Surrogate-model predictions

Formula	Functional	Remark	Work of separation [J m⁻²]
cubic Mo (110) on top of tetragonal CuAlTe$_{2}$ (103)	ML-estimated r2SCAN+rVV10	this method failed a lab check: work of separation	2.4
cubic RbCl (100) on top of cubic LiBr (110)	ML-estimated r2SCAN+rVV10	-	0.2